Machine-learning estimates, not calculations

estimated r2SCAN+rVV10 predicts that Al(111)/CuAl2-type Mo2B(101) (remark: this method has passed no lab check, and failed one on pairs that react) has an interfacial cleavage energy of 3.8 J/m^2.
estimated r2SCAN+rVV10 gives rhombohedral LaCuO3(11-20)/rhombohedral NdAlO3(10-14) (remark: this method failed a lab check: work of separation) a work of separation (WoS) of 3 J/m^2.